formula; space group; system; method; result
monoclinic In₅CsS₈; C2/m; at T = 300 K; ML-r2SCAN meta-GGA; median velocity of the phonons responsible for heat conduction 1.59 km s⁻¹
tetragonal Au₂Ni; I4/mmm; -; ML-r2SCAN meta-GGA; imaginary part of the interband dielectric function at 1.25 eV 32.9
Gd3La5O12; C2/c; -; ML-r2SCAN meta-GGA; Debye temperature θ_D from the average phonon frequency 510 K
orthorhombic ZnMg₂S₃; Cmc2₁; -; ML-r2SCAN meta-GGA; max. energy harvesting FoM 3.29 GPa
orthorhombic Zn₃Ti₂; Cmcm; -; ML-r2SCAN meta-GGA; vibrational contribution to the free energy at 200 K 12.3 meV atom⁻¹
triclinic CrDySeO₆; P1̄; -; ML-r2SCAN+U; vibrational contribution to the free energy at 600 K -23 meV atom⁻¹
Ir3Ge; Cmcm; -; ML-r2SCAN meta-GGA; modulus of elasticity in tension 266 GPa
BaCaGeSe4; P21/m; -; ML-r2SCAN+rVV10 shifted to the HSE06 gap; n_∞ 2.42